Values estimated by a neural network.

- Y(HS2)(SH) (P21/c): ML-r²SCAN+rVV10 G-modulus 14.7 GPa
- orthorhombic Ba$_2$GaS$_5$Te (Cmc2$_1$): ML-r²SCAN+rVV10 G-modulus 18.7 GPa
- ZrMnGe (P4/nmm): ML-r2SCAN meta-GGA G-modulus 77 GPa
- monoclinic Ba$_3$Pd$_2$Zr$_2$ (C2/m): ML-r2SCAN meta-GGA G-modulus 12.2 GPa
- triclinic As$_4$In$_2$Ni$_3$Rh$_3$Sn$_2$ (P1): ML-r2SCAN meta-GGA G-modulus 53 GPa
- Ba2CBi (Cc): ML-r2SCAN meta-GGA G-modulus 12.6 GPa
- cubic GeRh$_7$ (Pm$\bar{3}$): ML-r2SCAN meta-GGA G-modulus 114 GPa
- tetragonal Hf$_6$O$_2$SiTi (P$\bar{4}$m2): ML-r²SCAN+rVV10 G-modulus 82 GPa